amorphous Si–Mg–Ti–O–N (27.7 at.% Si, 5.8 at.% Mg, 2.5 at.% Ti, 59.5 at.% O and 4.5 at.% N) was studied in ML-HSE06 hybrid DFT (remark: a learned potential made the glass), where its estimated band gap (tail states included) equals 3.95 eV.
Within ML-HSE06 hybrid DFT, amorphous SiAsTeSe (atomic ratio Si:As:Te:Se = 15:36:18:31) (remark: a learned potential made the glass) is found to have an estimated gap without tail states of 1.98 eV.
Within ML-r2SCAN meta-GGA, amorphous Y–Al–La–Si–O (18.2 at.% Y, 10.3 at.% Al, 9.1 at.% La, 2 at.% Si and 60.4 at.% O) (remark: a learned potential made the glass) is found to have an estimated band gap (tail states included) of 4.15 eV.
amorphous Si97Sr3 oxide was studied in ML-r2SCAN meta-GGA (remark: a learned potential made the glass), where its estimated band gap (tail states included) equals 4.87 eV.
amorphous Mg–Si–Al–Ta–O (12.6 at.% Mg, 12.2 at.% Si, 8.4 at.% Al, 5 at.% Ta and 61.9 at.% O) was studied in ML-r2SCAN meta-GGA (remark: a learned potential made the glass), where its estimated band gap (tail states included) equals 4.15 eV.
amorphous SnSiSe (atomic ratio Sn:Si:Se = 26:13:61) was studied in ML-r²SCAN+D3 (remark: a learned potential made the glass), where its estimated gap without tail states equals 1.73 eV.
Within ML-r2SCAN meta-GGA, amorphous Ta–Ga–O (23.1 at.% Ta, 7.7 at.% Ga and 69.2 at.% O) (remark: a learned potential made the glass) is found to have an estimated band gap (tail states included) of 3.65 eV.
Within ML-r2SCAN meta-GGA, amorphous Ge76In24 oxynitride with 26% N (remark: a learned potential made the glass) is found to have an estimated band gap (tail states included) of 2.45 eV.
amorphous Mg59Si41 oxynitride with 39% N was studied in ML-HSE06 hybrid DFT (remark: a learned potential made the glass), where its estimated band gap (tail states included) equals 3.85 eV.
Within ML-HSE06 hybrid DFT, amorphous SiPTeS (atomic ratio Si:P:Te:S = 10:42:12:36) (remark: a learned potential made the glass) is found to have an estimated gap without tail states of 2.23 eV.
Within ML-r²SCAN+D3, amorphous Si32Ge12Te56 (remark: a learned potential made the glass) is found to have an estimated gap without tail states of 1.27 eV.
amorphous gallium-arsenic-sulfur (47 at.% Ga, 35 at.% As and 18 at.% S) was studied in ML-r²SCAN+D3 (remark: a learned potential made the glass), where its estimated gap without tail states equals 1.74 eV.
amorphous Ge21Si22Sb4S34Te19 was studied in ML-HSE06 hybrid DFT (remark: a learned potential made the glass), where its estimated gap without tail states equals 2.01 eV.
amorphous Si–Sr–Al–Ta–O (15.3 at.% Si, 14.9 at.% Sr, 7 at.% Al, 2 at.% Ta and 60.9 at.% O) was studied in ML-HSE06 hybrid DFT (remark: a learned potential made the glass), where its estimated band gap (tail states included) equals 5.36 eV.
amorphous Ta–Al–Si–O (15.7 at.% Ta, 12.1 at.% Al, 4.9 at.% Si and 67.3 at.% O) was studied in ML-HSE06 hybrid DFT (remark: a learned potential made the glass), where its estimated band gap (tail states included) equals 4.85 eV.
Within ML-HSE06 hybrid DFT, amorphous Si–Sr–Ta–Ti–O–N (23.3 at.% Si, 9.6 at.% Sr, 3.8 at.% Ta, 1.5 at.% Ti, 47.5 at.% O and 14.2 at.% N) (remark: a learned potential made the glass) is found to have an estimated band gap (tail states included) of 3.77 eV.
Within ML-HSE06 hybrid DFT, amorphous GeSbTe (atomic ratio Ge:Sb:Te = 32:4:64) (remark: a learned potential made the glass) is found to have an estimated gap without tail states of 1.18 eV.
amorphous Si–Al–Y–O (24.6 at.% Si, 8.4 at.% Al, 2.1 at.% Y and 64.9 at.% O) was studied in ML-HSE06 hybrid DFT (remark: a learned potential made the glass), where its estimated band gap (tail states included) equals 5.93 eV.
Within ML-HSE06 hybrid DFT, amorphous Si80Ti20 oxynitride with 35% N (remark: a learned potential made the glass) is found to have an estimated band gap (tail states included) of 3.02 eV.
Within ML-r2SCAN meta-GGA, amorphous Al–La–Si–Ta–O (18.5 at.% Al, 14.3 at.% La, 4.2 at.% Si, 1.5 at.% Ta and 61.5 at.% O) (remark: a learned potential made the glass) is found to have an estimated band gap (tail states included) of 4.25 eV.
amorphous La–Al–Si–Ta–O (17.2 at.% La, 9.4 at.% Al, 9 at.% Si, 1.9 at.% Ta and 62.5 at.% O) was studied in ML-r2SCAN meta-GGA (remark: a learned potential made the glass), where its estimated band gap (tail states included) equals 4.36 eV.
Within ML-HSE06 hybrid DFT, amorphous SiSbSe (atomic ratio Si:Sb:Se = 16:34:50) (remark: a learned potential made the glass) is found to have an estimated gap without tail states of 1.88 eV.
Within ML-r2SCAN meta-GGA, amorphous Si80Al15La5 oxide (remark: a learned potential made the glass) is found to have an estimated band gap (tail states included) of 4.57 eV.
Within ML-r²SCAN+D3, amorphous SeS (atomic ratio Se:S = 57:43) (remark: a learned potential made the glass) is found to have an estimated gap without tail states of 1.95 eV.